crystal, space group, system, functional, remark, result
MgP2, P43212, -, ML-r²SCAN, -, clamped-ion dielectric permittivity ε(∞) 6.88
P-1 HfZrO4(101) [baddeleyite (-101)] on P21/c Bi2O3(010), -, -, ML-r2SCAN+rVV10, this method failed a lab check, work of separation 1.20 J m-2
ordered Mg0.75Cd0.25Te, P-4m2, Li replacing Mg, ML-HSE, further charges may be stable, E(0/−) - E_VBM 0.39 eV
Na3BiZn2O6, C2/m, -, ML-r²SCAN, -, shear modulus 55 GPa
K4MnCl7, Pban, -, ML-HSE, -, estimated bandgap 1.98 eV
CaCu3Sn2, C2/m, (010) face, ML-r²SCAN, -, surface energy per unit area 0.93 J m-2
CuNbS3, Pnma, Br replacing S, ML-HSE, further charges may be stable, E(+/0) - E_VBM 0.82 eV
ZnSnAsP, Cc, -, ML-r2SCAN+rVV10, -, "κL (avg., isotopically pure, 300 K, r2SCAN-BTE) 23.9 W m⁻¹ K⁻¹"
SnSe2, Fdd2, In replacing Sn, ML-HSE, further charges may be stable, E(0/−) - E_VBM 0.56 eV
GaAs0.3125P0.6875/InSb on GaAs0.125P0.875(110), -, -, ML-HSE06 + SOC, this method failed a lab check, valence band lineup (GaAs0.3125P0.6875 measured from InSb) -1.84 eV
glassy Al35.8La5.2Y2.2O40.9N15.9, -, -, ML-r2SCAN+rVV10, a learned potential made the glass, energy of formation from the elements -2.75 eV per atom
trigonal CuScS2(11-20)/cubic RbI(100) junction, -, -, ML-r2SCAN+rVV10, this method failed a lab check, work of separation 0.35 J m-2